Fm-3m TiN(100) on R-3m Sr3P2O8(0001) / ML-r2SCAN+rVV10 with HSE06 band edges (remark: this method failed a lab check) / barrier height ΦBn: 3.12 eV
Fm-3m YN(100) on F-43m AlP(100) / ML-r2SCAN+rVV10 with HSE06 band edges / valence band step from AlP to YN: -0.40 eV
La10In3Te3 (space group P-62m), (10-12) surface / ML-r2SCAN+rVV10 / work function Φ: 3.07 eV
Lu3CrNb3Au2 (space group P-62m) / ML-DFT (r2SCAN) / predicted Eg: 0.00 eV
amorphous SiO2/HfO2 with a mixed-oxide dipole layer (50% Ra, 50% Th) / ML-DFT (r2SCAN) (remark: a learned potential made the glass; this method failed a lab check; the HfO2 is largely crystalline) / gate threshold voltage shift: -0.789 V
Pb31FeSe32 (space group P21212), (110) surface / ML-DFT (r2SCAN) / specific surface energy: 0.28 J m-2
ZrTiZn4 (space group F-43m), (311) surface / ML-DFT-PBEsol / work function Φ: 4.07 eV
TlBeCrS3 (space group Cmcm) / ML-DFT (r2SCAN) / ΔEf: -0.91 eV atom⁻¹
GeO2 (10-11) [P3121] on Bi12GeO20 (100) [I23] / ML-r2SCAN+rVV10 with HSE06 band edges / valence band step from Bi12GeO20 to GeO2: -1.98 eV
BaSrIn2Se5 (space group I4/mcm), strontium antisite on the selenium site, at the allowed chemical potentials that minimize its formation energy / ML-r2SCAN with HSE06 band edges (remark: further charges may be stable) / formation energy ΔEf with the Fermi level at the center of the bandgap: 2.11 eV
Zr3Al8Ir7 (space group P321) / ML-DFT (r2SCAN) / bulk modulus: 188 GPa
Zr3V9Fe3RhSe4 (space group P2/m) / ML-DFT (r2SCAN) / electron-phonon resistivity at 300 K: 124 μΩ cm